Compound & Symmetry & Case & Method & Remark & Ionization energy [eV] \\
\hline
Na3TaO4 (sodium orthotantalate) & Pmn21 & (210) facet & ML-r2SCAN & - & 5.4 \\
nickel tantalum gallium selenide (Ni7TaGa16Se32) & C2/m & (001) facet & ML-r2SCAN+rVV10 & - & 4.3 \\
PuPd2O6 & P-1 & (001) surface & ML-r2SCAN & - & 6.8 \\
KFeTe2 & I-4m2 & (001) surface & ML-r2SCAN+rVV10 & - & 2.6 \\
Li2Se (lithium selenide) & Fm-3m & (111) facet & ML-r2SCAN & - & 4.7 \\
lithium tin oxide (Li2Sn2O3) & R-3m & (01-15) facet & ML-r2SCAN+rVV10 & - & 4.2 \\
Nb2InAgGe2O11 (100) surface & P21/c & - & ML-r2SCAN+U & - & 6.5 \\
VAs2I2 (001) surface & P-1 & - & ML-r2SCAN+D4 & - & 5.2 \\
rubidium silver protactinium telluride (Rb2Ag2PaTe4) & C2/m & (13-1) facet & ML-r2SCAN & - & 3.8 \\
PbSm2HfO7 & Ama2 & (110) surface & ML-r2SCAN & 4f levels left out & 6.3 \\
AlSi2C2As (010) surface & Pmn21 & - & ML-r2SCAN & - & 4.7 \\
WTeO6 (0001) surface & R-3 & - & ML-r2SCAN & - & 7.8 \\
cesium manganese chloride (Cs4MnCl6) & R-3c & (01-12) facet & ML-r2SCAN & - & 4.6 \\
AgAlO2 (silver aluminate) & R-3m & (01-12) facet & ML-r2SCAN & - & 5.3 \\
In2GeS4 (0001) surface & R-3m & - & ML-r2SCAN+rVV10 & - & 6.2 \\
Ra2O(OH)2 & C2/m & (20-1) surface & ML-r2SCAN & - & 3.8 \\